A fitted model's guesses for real and hypothetical materials (not first-principles results)

Mg2TeSe in I-42d, H on Se's site by ML-HSE06 hybrid DFT (remark: further charges may be stable) -> transition level ε(0/−) measured from the VBM 1.84 eV
Ag3 O8 Pd3 Tc1 in C2/m by ML-r2SCAN+U -> intraband plasma frequency 0.59 eV
Ba1 Ge3 La2 Rh4 in P-4m2, (001) slab by ML-r2SCAN meta-GGA -> surface energy per unit area 0.58 J/m2
Au1 Fe2 Pd2 in Pm, (111) slab by ML-r2SCAN meta-GGA -> electron work function 4.63 eV